Formula  Space group  Case  Functional  Remark  Result
ZnLaCsS3  Cmcm  -  ML-DD-r2SCANH with spin-orbit coupling  -  estimated bandgap 4.50 eV
NpKSbCl6  Pmc2_1  -  ML-r2SCAN+U+rVV10  -  estimated bandgap 1.48 eV
AlP2  P4_32_12  substitutional Nb on the P site (Nb_P), in the growth that favours it most  ML-r2SCAN with HSE06 band edges  further charges may be stable  E_form (EF at midgap) 4.19 eV
crystalline HfNbC2 on amorphous Al2O3  -  -  ML-DFT-r2SCAN  a learned potential made the glass; this method failed a lab check  EWF 3.87 eV
RhSbSe  P2_13  Rh vacancy defect (Vac_Rh)  ML-r2SCAN with HSE06 band edges  further charges may be stable  trap level Et − Ev (0/1-) 0.59 eV
Zn2SiTe4  P-42m  -  ML-r2SCAN+rVV10  without LO-TO splitting  highest-frequency Γ mode without LO–TO splitting 355 1/cm
ordered HgTe0.75S0.25(110) surface  P-43m  -  ML-DFT-r2SCAN  -  surface formation energy 0.14 J m⁻²
BeO(11-20) [P6_3mc] contacted by Fe3Al2Si4(001) [Cmcm]  -  -  ML-r2SCAN+rVV10 with HSE06 band edges  this method failed a lab check  barrier height ΦBn 4.56 eV
Ta3N5(110)–Ag(001) interface  -  -  ML-r2SCAN+rVV10 with HSE06 band edges  -  barrier height ΦBn 0.29 eV
β-Al1.25In0.5Ga0.25O3–β-(Al0.625Ga0.375)2O3 heterointerface (substrate: β-Ga2O3(−201))  -  -  an ML model of a dielectric-dependent hybrid+SOC  this method failed a lab check  valence band discontinuity ΔEv (positive if higher in β-Al1.25In0.5Ga0.25O3) 0.39 eV
face-centered cubic platinum  -  Ru in dilute solid solution  ML-DFT-r2SCAN  -  solution energy E_sol (elemental solute reference) -0.08 eV
La2SiO5(100)–Ni(111) interface  -  -  ML-r2SCAN+rVV10 with HSE06 band edges  -  barrier height ΦBn 2.82 eV
AlMgRbF6  I4mm  -  ML-DFT-r2SCAN  -  hole eff. mass 8.3 m_e
Au36Ga5Mg15Ca16  R-3m  -  ML-DFT-r2SCAN  -  plasma energy ħω_p 3.61 eV
Ga4MnCdS8  C2  at 300 K  ML-DFT-r2SCAN  -  lattice thermal conductivity without isotope scattering 7.0 W/mK
AlNi2Mg4Si  P-6m2  -  ML-DFT-r2SCAN  -  K0 84 GPa